Surrogate-model predictions

With ML-HSE06, we obtain for substitutional Ca on the Si sublattice paired with Sc in place of one Si atom in α-quartz SiO2 (P3221) (remark: shallow levels aren't counted) a E(+1/0) − E_VBM of 0.92 eV.
With ML-predicted HSE06, we obtain for Hf on Zr's site next to Y on Hf's site in Hf0.5Zr0.5O2 in hafnia's polar orthorhombic form, with Hf and Zr in alternate (001) planes (remark: shallow levels aren't counted) a ε(-1/-2) referenced to the valence band edge of 5.47 eV.
Calculations on a Fe_Ga substitution next to Fe in place of one Ga atom in β-Ga2O3 with surrogate HSE06 (remark: shallow levels aren't counted) yield a +1/0 level relative to the VBM of 0.67 eV.
With ML-estimated HSE06, we obtain for Se on O's site next to a vacancy of La in rhombohedral LaAlO3 (remark: shallow levels aren't counted) a transition level above valence band (-1/-3) of 2.14 eV.